Machine-learning estimates, not calculations

Task: estimate the ML-estimated r2SCAN+rVV10 result for TiRu (100) on top of InGaO$_{3}$ (0001) (remark: this method failed a lab check: work of separation).
Answer: work of separation (WoS) 3.22 J/m2

Task: estimate the ML-estimated r2SCAN+rVV10 result for potassium (110)/Sr-terminated strontium hafnate (010) (orthorhombic perovskite structure) (remark: this method failed a lab check: a work of adhesion's change between two substrates).
Answer: interfacial cleavage energy 0.36 J/m2

Task: estimate the ML-estimated r2SCAN+rVV10 result for Pt$_{3}$Sn (111)/rhenium diboride (10−10) (rhenium diboride structure) (remark: this method has passed no lab check, and failed one on pairs that react).
Answer: interfacial cleavage energy 4.04 J/m2

Q: What does ML-estimated r2SCAN+rVV10 give for titanium disilicide (111) [Fddd] on top of silicon ditelluride (01-11)?
A: The work of separation (WoS) is 1.14 J/m2.

Q: What does ML-estimated r2SCAN+rVV10 give for Pd$_{2}$Ge (10-10) on top of InGaO$_{3}$ (10-12) (remark: this method failed a lab check: work of separation)?
A: The work of separation (WoS) is 1.95 J/m2.

Q: What does ML-estimated r2SCAN+rVV10 give for vanadium dihydride (111) on top of beryllium oxide (0001)B (remark: this method failed a lab check: work of separation)?
A: The work of separation (WoS) is 0.79 J/m2.

Task: estimate the ML-estimated r2SCAN+rVV10 result for I-42m NiSi3P4(100) on Pnma SrGd2O4(001).
Answer: work of separation (WoS) 0.73 J/m2

Task: estimate the ML-estimated r2SCAN+rVV10 result for ErMg (110) on top of Ni$_{2}$In$_{3}$ (0001).
Answer: work of separation (WoS) 2.45 J/m2

Task: estimate the ML-estimated r2SCAN+rVV10 result for Ti$_{2}$GaN (0001) on top of Ba$_{3}$GeO (010) (remark: this method failed a lab check: work of separation).
Answer: work of separation (WoS) 1.65 J/m2

Task: estimate the ML-estimated r2SCAN+rVV10 result for LaZn$_{5}$ (0001) on top of NbIr$_{3}$ (110).
Answer: work of separation (WoS) 4.24 J/m2

Q: What does ML-estimated r2SCAN+rVV10 give for P-6m2 WN(10-12) on R-3m RbHoS2(0001) (remark: this method failed a lab check: work of separation)?
A: The work of separation (WoS) is 0.43 J/m2.

Q: What does ML-estimated r2SCAN+rVV10 give for LaPt$_{2}$ (111) on top of B$_{13}$C$_{2}$ (0001)?
A: The work of separation (WoS) is 4.16 J/m2.

Task: estimate the ML-estimated r2SCAN+rVV10 result for titanium disilicide (010) [Fddd] on top of molybdenum (110).
Answer: work of separation (WoS) 4.24 J/m2

Q: What does ML-estimated r2SCAN+rVV10 give for AuZn (100) on top of BaHfN$_{2}$ (001) (remark: this method failed a lab check: work of separation)?
A: The work of separation (WoS) is 1.16 J/m2.

Q: What does ML-estimated r2SCAN+rVV10 give for P6/mmm YbSi2(11-20) on P4/mmm MnPd(101)?
A: The work of separation (WoS) is 2.69 J/m2.

Q: What does ML-estimated r2SCAN+rVV10 give for monoclinic molybdenum dioxide (10-1) on top of KLaTe$_{2}$ (0001) (remark: this method failed a lab check: work of separation)?
A: The work of separation (WoS) is 0.46 J/m2.